1. KAgVBr$_6$ [C2]: ML-r2SCAN+U+rVV10 m$_e$* 6.3 m0